Estimates, from a fitted model

Each compound, then its ML-estimated Debye temperature [K]
Eu2Si0.08Ge1.92Se5: 200
FeSb (iron antimonide): 320
LaPt9P4 (lanthanum platinum phosphide): 230
HoPPt: 260
V2.8Nb0.2Si (vanadium niobium silicide): 490
Ca5Sn2P6 (calcium tin phosphide): 360
Ba7S22Sm6Zr3: 270
MnBiAsO0.97F0.03 (space group P4/nmm, tetragonal): 180
SnVRh intermetallic: 330
Hf2Si3 (hafnium silicide): 440
YCo4B4 (yttrium cobalt boride): 630
Ta0.98Nb0.02: 250
ZrSc1.4Se0.47Te0.03: 310
MgGeP2: 400
TbLu4Mg8 intermetallic (space group I4/mmm, tetragonal): 250
LaSi2IrSe4: 240
YbCeSn2: 200
SmZnGa intermetallic: 330
PrBPt: 240
Fe0.94Co0.06Sb2O4: 260
LaNbSiO6: 460
La0.81Lu0.09Sb0.84Te: 220
NdAlGa2 intermetallic: 320
SiSb4Pd2Au2: 180